Approximate values: calculated results with some random noise added.

The hole barrier from the first layer into the second that approximate HSE06 with spin–orbit coupling assigns to the In0.375Al0.375Ga0.25As/Al0.6875In0.3125As heterojunction, pseudomorphic on In0.3125Al0.6875As(001) is -0.16 eV.
When 1L-PtSe2/1L-HfS2 is treated with approximate r2SCAN+rVV10 with HSE06 band edges, the electron barrier from the lower sheet into the upper is about 0.27 eV.
Within the approximate DFT-HSE06 approximation, the transition level below conduction band (+2/0) for the complex formed by a substitutional B impurity at the Mg site and an interstitial H atom in rock-salt MgO takes the value 2.64 eV.
Turning to a substitutional N impurity at the O site in cubic Y2O3, the approximate DFT-HSE06 transition level above valence band (0/-1) amounts to about 1.9 eV.
For reference, the approximate DFT-HSE06 energy relative to the main interface site (in place of Si, in the interior of Si) for Mg in place of Ge or Si at the interface of Si0.75Ge0.25 on Si(001) (1.69×10¹⁴ per cm²) (remark: the alloy is an ordered stand-in) is 0.2 eV.
The transition level above valence band (+3/+1) obtained with approximate PBE0 for the complex formed by a substitutional Li impurity at the Zn site and a substitutional S impurity at the O site in wurtzite ZnO (remark: Li_Zn–S_O(+3) has rearranged away from the named sites; Li_Zn–S_O(+3) may not be converged) is 0.5 eV.
Entry for the complex formed by a substitutional Te impurity at the Sb site and the Ga vacancy in zinc-blende GaSb (F-43m, no. 216): approximate DFT-HSE06 transition level above valence band (-1/-2) = about 0.45 eV.
If approximate DFT-r2SCAN is used for Mg migration by the vacancy mechanism in Ir (Fm-3m, fcc, on Ir's site, paired with a vacancy of Ir), the resulting vacancy formation energy is 1.8 eV.
The approximate PBE0 number for the metastable transition level above valence band (-2/-3) of the complex formed by antisite Si on the Hf sublattice and the Hf vacancy in zircon-type HfSiO4 is about 2.4 eV.
Modelling Zr_i diffusion in bulk 2H-MoS2 (P6_3/mmc, no. 194, charge state 0) (remark: In r2SCAN a form with the displaced host atom further from the guest, or the host further rearranged, lies up to 0.3 eV below the lowest compact form) with approximate DFT-r2SCAN, one finds that the migration barrier (within the (0 0 1) plane) is about 1.12 eV.
With approximate PBE0, the transition level above valence band (+3/+2) for Mg on Hf's site next to N on O's site in monoclinic HfO2 (P21/c) (remark: Mg_Hf–N_O(+3) has rearranged away from the named sites) is 1.19 eV.
For the complex formed by a substitutional N impurity at the O site and an interstitial Li atom in wurtzite ZnO, the approximate DFT-HSE06 binding energy (positive if they attract) (between neutral defects) is about 2.12 eV.
With exchange and correlation described by approximate DFT-r2SCAN, the migration barrier (within the (0 0 1) plane) for B_i diffusion in ordered zinc-blende In0.5Ga0.5As (P-4m2, no. 115, charge state +1) is 1.08 eV.
Our approximate HSE06 (VASP, unrelaxed) estimate of the segregation energy from the bulk for an atom of boron inserted among 3 Hf and 5 Si neighbours in a void of the amorphous Hf0.50Si0.50 contact film on Si (sample no. 3, site no. 2) is about -0.98 eV.
